Approximate values from a learned model for materials that may not exist (not first-principles results).

tetragonal K₂VO(P₂O₇) (space group P4bm) by ML-r²SCAN+U and HSE06 → highest polar LO phonon frequency 1284 cm^-1
orthorhombic YbScO₃ (space group Pnma) by ML-DFT (r2SCAN) → highest polar LO phonon frequency 680 cm^-1
trigonal RuScWO₆ (space group P3̄1c) by ML-DFT (r2SCAN) → highest polar LO phonon frequency 768 cm^-1
GaTeBr (space group Pnnm) by ML-r²SCAN+rVV10 and r²SCAN → highest polar LO phonon frequency 275 cm^-1
trigonal AgSbTeO₆ (space group P3̄1c) by ML-DFT (r2SCAN) → highest polar LO phonon frequency 680 cm^-1
trigonal SrAs₂O₆ (space group P3̄1m) by ML-DFT (r2SCAN) → highest polar LO phonon frequency 764 cm^-1
tetragonal HfZr₂Ni₄Sb₄ (space group I4̄2m) by ML-DFT (r2SCAN) → highest polar LO phonon frequency 257 cm^-1
La4Cu3Sn2Te20P3 (space group P-1) by ML-r²SCAN+rVV10 and r²SCAN → highest polar LO phonon frequency 374 cm^-1
orthorhombic Cs₂SeO₄ (space group Pnma) by ML-DFT (r2SCAN) → highest polar LO phonon frequency 888 cm^-1
orthorhombic Ca₃MgTe₂O₂ (space group Fdd2) by ML-r²SCAN and r²SCAN+rVV10 → highest polar LO phonon frequency 555 cm^-1
Al3CrCd2SeO7 (space group P-1) by ML-r²SCAN+U and HSE06 → highest polar LO phonon frequency 848 cm^-1
orthorhombic Ba₂Pa₂O₇ (space group Imma) by ML-DFT (r2SCAN) → highest polar LO phonon frequency 696 cm^-1
Mg4B6O12Se (space group Fmm2) by ML-DFT (r2SCAN) → highest polar LO phonon frequency 1255 cm^-1
monoclinic Ga₄Te₃Se₄ (space group C2/m) by ML-r²SCAN and r²SCAN+rVV10 → highest polar LO phonon frequency 286 cm^-1
monoclinic CaYO₄ (space group P2₁/c) by ML-r²SCAN and HSE06 → highest polar LO phonon frequency 969 cm^-1
trigonal Sr₅La₆Y₄Te₂₀ (space group P312) by ML-r²SCAN and r²SCAN+rVV10 → highest polar LO phonon frequency 194 cm^-1
ScVInRhF9 (space group P4/mbm) by ML-r²SCAN+U and HSE06 → highest polar LO phonon frequency 619 cm^-1
MgSiO3 (space group Pbca) by ML-DFT (r2SCAN) → highest polar LO phonon frequency 1166 cm^-1
Ba2TcO4 (space group Pbca) by ML-r²SCAN+U and HSE06 → highest polar LO phonon frequency 711 cm^-1
Sr3Ga2SeO5 (space group P-3) by ML-DFT (r2SCAN) → highest polar LO phonon frequency 752 cm^-1
SrNa2SiSe2S2 (space group C2) by ML-DFT (r2SCAN) → highest polar LO phonon frequency 542 cm^-1
monoclinic Sr₇CaSi₈Ag₁₆Te₃₂ (space group P2₁) by ML-r²SCAN+rVV10 and r²SCAN → highest polar LO phonon frequency 374 cm^-1
triclinic In₃SbS₄ (space group P1̄) by ML-r²SCAN and r²SCAN+rVV10 → highest polar LO phonon frequency 316 cm^-1
NaSnBr3 (space group Pm-3m) by ML-r²SCAN and r²SCAN+rVV10 → highest polar LO phonon frequency 180 cm^-1